Surrogate-model predictions

## zircon-type ZrSiO$_4$, Na-for-Si substitution paired with a Li-for-Si substitution
ML-estimated HSE06 results
E$_b$ for (Li$_{Si}$–Na$_{Si}$) (q = 0) formed from Li$_{Si}$ (q = 0) + Na$_{Si}$ (q = 0) (energy cost of separating the pair): 2.34 eV

## rutile titania, vacancy on the Ti sublattice paired with a Si-for-Ti substitution
estimated HSE06 results
E$_b$ for (Si$_{Ti}$–V$_{Ti}$) (q = -4) formed from Si$_{Ti}$ (q = 0) + V$_{Ti}$ (q = -4) (energy cost of separating the pair): 0.35 eV

## c-boron arsenide, vacancy on the As sublattice paired with a Ti-for-B substitution
surrogate HSE06 results
remark: shallow levels aren't counted
ε(+1/0) − E$_v$: 0.25 eV

## alpha-quartz SiO2 (P3221), vacancy of Si next to interstitial Be
surrogate HSE06 results
remark: shallow levels aren't counted
ε(-1/-2) − E$_v$: 5.2 eV

## α-aluminium oxide (R$\bar{3}$c), Na-for-Al substitution paired with an In-for-Al substitution
surrogate HSE06 results
E$_b$ for (In$_{Al}$–Na$_{Al}$) (q = 0) formed from In$_{Al}$ (q = 0) + Na$_{Al}$ (q = 0) (energy cost of separating the pair): 0.29 eV

## wurtzite aluminum nitride, Mg-for-Al substitution paired with an As-for-N substitution
ML-predicted HSE06 results
E$_b$ for (As$_{N}$–Mg$_{Al}$) (q = -1) formed from As$_{N}$ (q = 0) + Mg$_{Al}$ (q = -1) (energy cost of separating the pair): -0.12 eV

## A-lanthanum(III) oxide, Na-for-La substitution paired with an Al-for-La substitution
ML-estimated HSE06 results
remark: shallow levels aren't counted
ε(0/-2) − E$_v$: 1.28 eV

## c-indium sesquioxide, F interstitial defect paired with a B-for-In substitution
ML-estimated HSE06 results
E$_b$ for neutral defects (energy cost of separating the pair): 0.83 eV

## β-gallia, Ta-for-Ga substitution paired with a S-for-O substitution
ML-HSE06 results
remark: shallow levels aren't counted
ε(+6/+4) − E$_v$: 0.76 eV

## zinc blende ZnTe, V$_{Zn}$-mediated W$_{Zn}$ diffusion, q=+2
estimated HSE06 results
migration barrier: 1.92 eV

## ordered Hf$_{0.5}$Zr$_{0.5}$O$_2$ (Pc), C interstitial defect paired with an In-for-Zr substitution, an ordered alloy
estimated HSE06 results
E$_b$ for (In$_{Zr}$–C$_{i}$) (q = -4) formed from In$_{Zr}$ (q = -1) + C$_{i}$ (q = -2) + e⁻ (energy cost of separating the pair): 0.03 eV

## wurtzite gallium(III) nitride, C interstitial defect paired with a Ca-for-Ga substitution
estimated HSE06 results
E$_b$ for (Ca$_{Ga}$–C$_{i}$) (q = 0) formed from Ca$_{Ga}$ (q = -1) + C$_{i}$ (q = +1) (energy cost of separating the pair): 1.02 eV

## zinc-blende GaAs (F-43m), F on As's site next to La on Ga's site
ML-estimated HSE06 results
remark: shallow levels aren't counted
ε(0/-2) − E$_v$: 1.26 eV

## zinc blende ZnSe, Li interstitial defect paired with a Be-for-Zn substitution
ML-estimated HSE06 results
E$_b$ for neutral defects (energy cost of separating the pair): 0.06 eV

## zinc-blende ZnS (F-43m), interstitial Li next to interstitial vanadium (V, which isn't a vacancy)
estimated HSE06 results
E$_b$ for (Li$_{i}$–vanadium$_{i}$) (q = +3) formed from Li$_{i}$ (q = +1) + vanadium$_{i}$ (q = +2) (energy cost of separating the pair): -0.69 eV

## wurtzite beryllia (P6$_3$mc), H interstitial defect paired with a C-for-O substitution
ML-HSE06 results
E$_b$ for (C$_{O}$–H$_{i}$) (q = +1) formed from C$_{O}$ (q = 0) + H$_{i}$ (q = +1) (energy cost of separating the pair): 1.68 eV

## rhombohedral LaAlO3 (R-3c), Be on Al's site next to Sc on La's site
ML-HSE06 results
E$_b$ for (Be$_{Al}$–Sc$_{La}$) (q = +1) formed from Be$_{Al}$ (q = +1) + Sc$_{La}$ (q = 0) (energy cost of separating the pair): 0.26 eV

## 4H-SiC (P63mc), Mg on Si's site next to interstitial Li
ML-HSE06 results
E$_b$ for (Mg$_{Si}$–Li$_{i}$) (q = +1) formed from Mg$_{Si}$ (q = 0) + Li$_{i}$ (q = +1) (energy cost of separating the pair): 0.75 eV

## baddeleyite (zirconium oxide), Sn-for-Zr substitution paired with a Cu-for-Zr substitution
surrogate HSE06 results
E$_b$ for (Cu$_{Zr}$–Sn$_{Zr}$) (q = +2) formed from Cu$_{Zr}$ (q = +1) + Sn$_{Zr}$ (q = +1) (energy cost of separating the pair): 0.27 eV

## diamond cubic silicon, single vacancy paired with Sc at a substitutional site
ML-predicted HSE06 results
remark: shallow levels aren't counted
ε(0/-1) − E$_v$: 0.56 eV

## wurtzite zinc(II) oxide (P6$_3$mc), Y-for-Zn substitution paired with an Ag-for-Zn substitution
ML-predicted HSE06 results
E$_b$ for neutral defects (energy cost of separating the pair): 1.95 eV

## hafnon (hafnium orthosilicate), Be interstitial defect paired with a Ga-for-Si substitution
ML-HSE06 results
E$_b$ for neutral defects (energy cost of separating the pair): 4.16 eV

## InGaZnO4 (P2/m), Ag on Zn's site next to Cd on Zn's site, an ordered alloy
ML-estimated HSE06 results
remark: shallow levels aren't counted
ε(0/-1) − E$_v$: 0.98 eV

## 2H-tungsten diselenide, H interstitial defect paired with a Mg-for-W substitution
ML-HSE06 results
remark: shallow levels aren't counted
ε(-1/-2) − E$_v$: 0.77 eV

## cubic gallium(III) phosphide, Se-for-P substitution paired with a Lu-for-Ga substitution
estimated HSE06 results
E$_b$ for neutral defects (energy cost of separating the pair): 0.11 eV

## ceria (CeO2) (Fm-3m), Be on Ce's site next to W on Ce's site
ML-predicted HSE06 results
remark: shallow levels aren't counted
ε(0/-1) − E$_v$: 3.01 eV

## baddeleyite-type hafnium dioxide, Sn-for-Hf substitution paired with a Lu-for-Hf substitution
ML-HSE06 results
remark: shallow levels aren't counted
E$_c$ − ε(0/-1): 5.11 eV

## zinc blende indium(III) phosphide, Te-for-P substitution paired with an Al-for-In substitution
ML-HSE06 results
E$_b$ for Fermi level at the valence band maximum (energy cost of separating the pair): 0.03 eV

## C (Fd-3m), Bi on C's site next to interstitial N
ML-predicted HSE06 results
E$_b$ for Fermi level at the valence band maximum (energy cost of separating the pair): -0.07 eV

## β-silicon nitride, Se-for-N substitution paired with a La-for-Si substitution
estimated HSE06 results
remark: shallow levels aren't counted
ε(+2/+1) − E$_v$: 0.31 eV

## CaF2 (Fm-3m), Se on F's site next to a vacancy of Ca
ML-estimated HSE06 results
E$_b$ for (Se$_{F}$–V$_{Ca}$) (q = +2) formed from Se$_{F}$ (q = +3) + V$_{Ca}$ (q = -1) (energy cost of separating the pair): 4.84 eV

## diamond-cubic germanium (Fd$\bar{3}$m), Na interstitial defect paired with In at a substitutional site
surrogate HSE06 results
E$_b$ for (In$_{Ge}$–Na$_{i}$) (q = 0) formed from In$_{Ge}$ (q = -1) + Na$_{i}$ (q = +1) (energy cost of separating the pair): 0.42 eV